# A fitted model's guesses for known or invented materials

When ZrGe on CdTe(001) is calculated with ML-r2SCAN with HSE06 band edges (remark: this method failed a lab check), the n-type Schottky barrier is 0.47 eV.
We ran ML-r2SCAN with HSE06 band edges on a Fe₂B/6H-SiC(0001) stack (remark: this method failed a lab check) and found that its n-type Schottky barrier is 0.89 eV.
We ran ML-r2SCAN with HSE06 band edges on a Sc₃RuC₄/GaAs(001) stack (remark: this method failed a lab check) and found that its n-type Schottky barrier is 0.34 eV.
We ran ML-r2SCAN with HSE06 band edges on a Zr₅Si₃/4H-SiC(0001̄) stack (remark: this method failed a lab check) and found that its n-type Schottky barrier is 1.17 eV.